Calculated results with some random noise added

A nearest-neighbor pair of a F atom at an interstitial site and a N atom occupying an O site in monoclinic ZrO2 was studied in approximate HSE06 (remark: N_O–F_i(+3) can rearrange into a lower defect; the host may rearrange around N_O–F_i(+3); N_O–F_i(0) can rearrange into a lower defect; N_O–F_i can rearrange into a lower defect), where its transition level above valence band (+3/0) equals 2.56 eV.
Within approximate HSE06, a Cu_i interstitial beside N substituting for O in baddeleyite-type HfO2 (remark: the host may rearrange around N_O–Cu_i(+6); N_O–Cu_i(+6) may not be converged; N_O–Cu_i(+5) may not be converged) is found to have a (+6/+5) level measured from the valence band maximum of 0.99 eV.
Within approximate HSE06, the V_C defect as a nearest neighbour of the B-on-Si substitution in 4H-SiC is found to have a transition level above valence band (0/-1) of 3.07 eV.
Within approximate HSE06, the Be_Al-Li_Al pair in wurtzite AlN is found to have a -1/-2 level, VBM-referenced of 1.33 eV.